# Properties predicted by machine learning for known or invented materials (not calculations)

Compound & Symmetry & Case & Theory & Remark & Result \\
\hline
monoclinic Hf$_{5}$O$_{2}$N$_{5}$ & Cm, no. 8 & - & ML-PBEsol+U & without LO-TO splitting & ω$_{max}$(Γ) 730 cm^-1 \\
L-Mg$_{2}$NF(001) on monoclinic HfSe$_{3}$(10$\bar{1}$) & - & - & ML-r²SCAN+rVV10 with HSE06 band edges & - & VBM of Mg$_{2}$NF relative to HfSe$_{3}$ -0.9 eV \\
hexagonal Cd$_{4}$BrClF$_{6}$ & P6$_{3}$/m, no. 176 & - & ML-r²SCAN+rVV10 & - & predicted band gap E$_{g}$ 2.8 eV \\
orthorhombic lithium metavanadate & Pnma, no. 62 & - & ML-r2SCAN & - & isotopically pure average lattice thermal conductivity at 300 K (r2SCAN, BTE) 2.4 W m⁻¹ K⁻¹ \\
tetragonal La$_{2}$Mg$_{2}$Rh$_{4}$B & I4/mmm, no. 139 & - & ML-r2SCAN & without LO-TO splitting & ω$_{max}$(Γ) 560 cm^-1 \\
P-4m2 CdZnTe2(100) [zincblende (110)] on P-3m1 AgScSe2(10-10) & - & - & ML-r²SCAN+rVV10 with HSE06 band edges & - & VBM of CdZnTe$_{2}$ relative to AgScSe$_{2}$ -0.1 eV \\
Ca3Sn2O7 & C2/m & - & ML-r2SCAN & - & formation energy per atom -2.6 eV atom⁻¹ \\
Ir(001) on Hf-ended HfB2(0001) (aluminium diboride structure) & - & - & ML-r²SCAN+rVV10 & this method failed a lab check & work of separation 6.6 J m⁻² \\
monoclinic scandium niobate & C2/c, no. 15 & - & ML-DD-RSH-CAM with spin-orbit coupling & - & predicted band gap E$_{g}$ 6.0 eV \\
amorphous As9Ga7Te84 & - & - & an ML model of a learned potential & - & volumetric mass density 5.7 g/cm³ \\
amorphous Te-S-Ga (27 at.% S and 13 at.% Ga, balance Te) & - & - & ML-r²SCAN+rVV10 & a learned potential made the glass & modulus of elasticity 22 GPa \\
BaSnO$_{3}$/SrZrO$_{3}$ heterojunction, strained to PbHf$_{0.25}$Sn$_{0.75}$O$_{3}$ (001) & - & - & an ML model of a dielectric-dependent hybrid with spin–orbit coupling & this method failed a lab check & VBM of BaSnO$_{3}$ relative to SrZrO$_{3}$ -0.1 eV \\
triclinic HfSn$_{3}$O$_{8}$ & P$\bar{1}$, no. 2 & (010) surface & ML-r2SCAN & - & ionization energy 7.5 eV \\
amorphous boron potassium silicon aluminum oxide (B$_{0.42}$K$_{0.26}$Si$_{0.25}$Al$_{0.07}$O$_{1.365}$) & - & - & ML-r²SCAN+rVV10 & a learned potential made the glass & formation energy per atom -2.7 eV atom⁻¹ \\
rock-salt NiO(100) covered by cubic LuMg(110) & - & - & ML-r²SCAN+rVV10 with HSE06 band edges & this method failed a lab check & electron injection barrier 2.2 eV \\
tetragonal TlAl$_{3}$N$_{4}$ & I$\bar{4}$2m, no. 121 & (110) surface & ML-r2SCAN & - & surface formation energy 2.0 J m⁻² \\
monoclinic YGeF$_{7}$ & P2$_{1}$/c, no. 14 & - & ML-r2SCAN & - & CBM effective mass 0.9 mₑ \\
ScTaNb2C4 & P4/mnc & - & ML-r2SCAN & - & plasma frequency 5.4 eV \\
GaSb$_{0.4375}$As$_{0.5625}$/In$_{0.5}$Al$_{0.375}$Ga$_{0.125}$P heterojunction, strained to GaAs (001) & - & - & ML-HSE06 with spin–orbit coupling & this method failed a lab check & CBM of In$_{0.5}$Al$_{0.375}$Ga$_{0.125}$P relative to GaAs$_{0.5625}$Sb$_{0.4375}$ 0.0 eV \\
tetragonal AgTlGeSe$_{4}$ & I$\bar{4}$, no. 82 & - & ML-r²SCAN and r²SCAN+rVV10 & - & ε(0) 14 \\
Mo(110) on In2O3(01−12) (corundum structure) & - & - & ML-r²SCAN+rVV10 with HSE06 band edges & - & electron injection barrier -0.6 eV \\
orthorhombic HfTaGe$_{3}$ & Cmcm, no. 63 & (151) surface & ML-r2SCAN & - & surface formation energy 1.3 J m⁻² \\
1L MoS$_{2}$ covered by AlGaO$_{3}$ & - & - & ML-r²SCAN with hybrid band edges & a learned potential made the glass; this method failed a lab check & CBM of AlGaO$_{3}$ relative to MoS$_{2}$ 1.0 eV \\
amorphous Se-Hf-In (39 at.% Hf and 13 at.% In, balance Se) & - & - & ML-r2SCAN & a learned potential made the glass & static dielectric constant 21 \\